Neural-network predictions for materials that may not exist.

| formula | space group | system | method | phonon thermal conductivity κph in grains of size 100 nm [W/m-K] |
|---|---|---|---|---|
| ScGeVS6 | P42nm | at 300 K | ML-r²SCAN+U | 1.6 |
| monoclinic CuB₂O₄ (copper metaborate) | C2/c | at 300 K | ML-r²SCAN+U | 12 |
| orthorhombic YScO₃ (yttrium scandate) | Pnma | at 300 K | ML-r²SCAN+U | 2.8 |
| orthorhombic AlCrAs₄O₁₀ | Fddd | at 300 K | ML-r²SCAN+U | 2.5 |
| hexagonal La₃NiGaSe₇ | P6₃ | at 300 K | ML-r²SCAN | 0.8 |
| CdCoFe4O8 | F-43m | at 300 K | ML-r²SCAN+U | 6 |
| trigonal Pr₆B₆O₁₇ | P312 | at 300 K | ML-r²SCAN | 1.4 |
| cubic Sr₂Si₅N₈ | Fd3̄m | at 300 K | ML-r²SCAN | 5 |
| cubic Ac₂Mo₂O₇ | Fd3̄m | at 300 K | ML-r²SCAN+U | 2.2 |
| triclinic Li₂GeSe₃ | P1̄ | at 300 K | ML-r²SCAN+rVV10 | 1.1 |
| cubic Sc₅AgSe₈ | F4̄3m | at 300 K | ML-r²SCAN+rVV10 | 1.5 |
| hexagonal Ba₃Sr₃Sb₄P₂ | P6̄2m | at 300 K | ML-r²SCAN+rVV10 | 1.3 |
| cubic Mg₃HgSe₄ | P4̄3m | at 300 K | ML-r²SCAN | 2.1 |
| monoclinic CuFeO₂ (cuprous ferrite) | Pc | at 300 K | ML-r²SCAN+U | 3.4 |
| cubic Ga₂Mn₂O₇ | Fd3̄m | at 300 K | ML-r²SCAN+U | 2.7 |
| tetragonal SiSnPtO₄ | P4₂/mbc | at 300 K | ML-r²SCAN | 5 |
| Rb2MgSe2 | Immm | at 300 K | ML-r²SCAN+rVV10 | 1.0 |
| tetragonal SrZnTe₂ | P4̄m2 | at 300 K | ML-r²SCAN+rVV10 | 1.2 |
| tetragonal Ba₂FeTi₂O₇ | P4̄2₁m | at 300 K | ML-r²SCAN+U | 1.8 |
| orthorhombic Cu₃Zr₂O₇ | Fmm2 | at 300 K | ML-r²SCAN | 3.0 |
| triclinic K₂BaSe₃ | P1̄ | at 300 K | ML-r²SCAN+rVV10 | 0.8 |
| orthorhombic Mg₃BaS₄ | Pmn2₁ | at 300 K | ML-r²SCAN | 2.3 |
| Mn2In2O7 | Fd-3m | at 300 K | ML-r²SCAN+U | 2.5 |
| Sr6Li9Fe2Sb2O18 | P-1 | at 300 K | ML-r²SCAN+U | 1.7 |
| RbMgSb | P4/nmm | at 300 K | ML-r²SCAN+rVV10 | 2.3 |
| YF3 | R-3c | at 300 K | ML-r²SCAN | 1.9 |
| monoclinic SrCdGeAsSe₄S | P2₁/c | at 300 K | ML-r²SCAN+rVV10 | 0.6 |
| hexagonal Sb₂Mg₃O₈ | P6₃ | at 300 K | ML-r²SCAN+U | 5 |
| rhombohedral MgSn₄(PO₄)₆ | R3̄ | at 300 K | ML-r²SCAN | 2.0 |
| Ba2SeSb4S10 | P42/mbc | at 300 K | ML-r²SCAN+rVV10 | 0.6 |
| tetragonal La₄MoW₃O₁₄ | P4₁2₁2 | at 300 K | ML-r²SCAN+U | 2.2 |
| monoclinic Mn₇Fe₈CoNi₈O₂₄ | P2₁/m | at 300 K | ML-r²SCAN+rVV10 | 6 |